Estimates for ideal, clean interfaces

interface between Rh(001) and fluorite-structured PbF₂(111) by ML-predicted r2SCAN+rVV10 (remark: this method failed a lab check: a work of adhesion's change between two substrates) => interfacial work of separation 1 J/m^2
film of α-Pt₂Si(101) on cubic BaZrO₃(110) by ML-predicted r2SCAN+rVV10 (remark: this method failed a lab check: work of separation) => interfacial work of separation 1.3 J/m^2
film of tetragonal Nb₃B₂(100) on C15 YNi₂(100) by ML-predicted r2SCAN+rVV10 => interfacial work of separation 4.2 J/m^2
film of hexagonal PdTe(0001) on hexagonal Hf(0001) by ML-predicted r2SCAN+rVV10 => interfacial work of separation 3.3 J/m^2
film of cubic YMg(110) on tetragonal MgF₂(110) by ML-predicted r2SCAN+rVV10 (remark: this method failed a lab check: work of separation) => interfacial work of separation 0.9 J/m^2
film of hexagonal ZrNi₃(101̄0) on cubic PbSe(100) by ML-predicted r2SCAN+rVV10 (remark: this method failed a lab check: work of separation) => interfacial work of separation 2 J/m^2
film of cubic LaPd₃(100) on cubic FeCo(110) by ML-predicted r2SCAN+rVV10 => interfacial work of separation 3.1 J/m^2
film of hexagonal La(0001) on B20 PdGa(110) by ML-predicted r2SCAN+rVV10 => interfacial work of separation 2.9 J/m^2